Learned estimates of DFT results:

Formula; Space group; System; Theory; Remark; Result
Zr4Pt3 intermetallic; I-43d; -; ML-r2SCAN+rVV10; -; plasma frequency 2.4 eV
cesium lithium lead oxide Cs2Li14Pb3O14; Immm; -; ML-DFT-r2SCAN; -; me* 0.6 m₀
barium sodium nickel carbide Ba3NaNi2C10; P1; -; ML-DFT-r2SCAN; -; mean linear CTE at 300 K 11 ×10⁻⁶ K⁻¹
Ca3Mo2Ge3O12; Ia-3d; -; ML-r2SCAN+U; -; me* 0.4 m₀
ZrO2 (001) (P4_2/nmc) grown on Na2Se (111) (Fm-3m); -; -; ML-r2SCAN+rVV10; this method failed a lab check; interfacial work of separation 0.4 J/m^2
ZnGa2GeP4; I-4; -; ML-DFT-HSE06; -; predicted bandgap energy 1.9 eV
LiCd(CO3)(OH); Pmn2_1; (100) slab, from the bulk band edges; ML-DFT-r2SCAN; -; ionization energy 6.7 eV
AlGaSb (Al content 68.75%)/AlGaSb (Al content 43.75%) heterojunction, strained to GaSb (001); -; -; ML-HSE06+SOC; this method failed a lab check; valence band discontinuity ΔEv (positive if higher in the first layer) -0.1 eV
Al0.375Ga0.625As/In0.5Al0.5As on InP(001); -; -; ML-HSE06+SOC; this method failed a lab check; valence band discontinuity ΔEv (positive if higher in the first layer) 0.3 eV
crystalline CoWN2/amorphous Al2O3, interfacial oxygen 4.5 nm⁻²; -; -; ML-DFT-r2SCAN; a learned potential made the glass; work of separation with slabs frozen at the interface geometry 2.9 J/m^2
SrSnO3/Ba0.5Pb0.5ZrO3 heterojunction, strained to AgTaO3 (001); -; -; an ML model of a dielectric-dependent hybrid+SOC; this method failed a lab check; conduction band discontinuity ΔEc (positive if higher in the second layer) 0.8 eV
radium strontium oxide RaSrO2; P4/mmm; -; ML-DFT-HSE06; -; me* 0.4 m₀
magnesium tantalum tin telluride Mg6TaSnTe3; R-3m; -; ML-DFT-r2SCAN; -; incompressibility 47 GPa
CuCl (110) (F-43m) on ZnP2 (001) (P4_32_12); -; -; ML-r2SCAN+rVV10 with HSE06 band edges; -; valence band discontinuity ΔEv (positive if higher in the film) 0.0 eV
InSP3; Pnma; Si on P's site; ML-DFT-HSE06; further charges may be stable; acceptor level (1-/0) above Ev 0.2 eV
amorphous Y41Cu38B21; -; -; ML-DFT-r2SCAN; a learned potential made the glass; ρ 5.6 g/cm^3
monolayer WSe2 on Pt(100); -; -; ML-r2SCAN+rVV10 with HSE06 band edges; this method failed a lab check; electron Schottky barrier 1.1 eV
ZnSc3N2; P63/mmc; (10-12) surface; ML-DFT-r2SCAN; -; workfunction 3.0 eV
KBaSrLaZr4O12; Pmm2; -; ML-DFT-HSE06; -; predicted bandgap energy 5.0 eV
amorphous Zr48Al24Hf15Ti13 oxide; -; -; ML-r2SCAN+rVV10; a learned potential made the glass; ρ 5.5 g/cm^3
largely disordered Hf3Pd/amorphous ZrO2; -; -; ML-DFT-r2SCAN; "a learned potential made the glass; this method failed a lab check"; metal gate effective work function 3.6 eV
Sc5CuAg4 intermetallic; P4/mmm; -; ML-DFT-r2SCAN; -; formation energy per atom -0.3 eV atom⁻¹
a-InTeSe (atomic ratio In:Te:Se = 19:74:7); -; -; ML-r2SCAN+rVV10; a learned potential made the glass; ρ 5.7 g/cm^3
amorphous Si13Ge7Se76Te4; -; -; an ML model of a learned potential; -; ρ 3.7 g/cm^3
Fm-3m NdTe(100) on P63/m Si3N4(10-10); -; -; ML-r2SCAN+rVV10 with HSE06 band edges; "this method failed a lab check; 4f levels left out"; electron Schottky barrier 3.3 eV
Hf2Sc18Ga12Sn3Pt3; P4/mmm; -; ML-DFT-r2SCAN; -; plasma frequency 2.6 eV
copper aluminum oxide Cu3AlO6; P2/m; -; ML-DFT-r2SCAN; -; predicted bandgap energy 0.3 eV
zirconium copper telluride Zr6CuTe2; P-62m; neutral vacant Te site (Va_Te), tellurium-rich environment; ML-DFT-r2SCAN; -; E_form 4.2 eV
a-Zn21.9Ga13.7Sn7.3O57.1; -; -; ML-r2SCAN+rVV10; a learned potential made the glass; ΔEf -1.8 eV atom⁻¹
P6222 NbGe2(0001) on R-3m Bi(10-11); -; -; ML-r2SCAN+rVV10; this method failed a lab check; interfacial work of separation 1.3 J/m^2
C20H36Sn2; P-1; -; ML-r2SCAN+rVV10; -; me* 2.2 m₀
Mg (elemental magnesium); I4/mmm; Sc as a dilute alloying solute; ML-DFT-r2SCAN; -; impurity solution energy relative to its pure element 0.1 eV